Estimates from a network trained on simulations for known or invented materials (not first-principles results).

Formula	Symmetry	Theory	Result
CBr3F	Pbca	ML-r²SCAN+rVV10 shifted to the HSE06 gap	theoretical maximum power conversion efficiency of a 0.5 μm thick solar cell from direct absorption 0.0 %
gadolinium titanium oxide (Gd2Ti4O11)	C2/c	ML-r2SCAN	F_vib including zero-point energy at 600 K -39 meV/atom
Ag2MgAsS4	I-4	ML-r2SCAN	minimum plasma energy ħω_p 0.75 eV
Ca-Mg-Co compound CaMgCo	Cmcm	ML-r2SCAN	max. atomic-sphere spin moment m_s 1.66 μB
silver zirconium chloride (Ag2ZrCl6)	R-3	ML-r²SCAN+rVV10 shifted to the HSE06 gap	n(E ⊥ c) at 589 nm 2.09
zirconium titanium carbide (ZrTi2C3)	P-3m1	ML-r2SCAN	T_lum (film thickness 10 nm) 28.4 %
barium manganese sulfide (Ba2MnS3)	Pnma	ML-r2SCAN	θ_CW -223 K
potassium niobium selenide (K2NbSe2)	R3m	ML-r²SCAN+rVV10	Im(ε) at 633 nm 2.3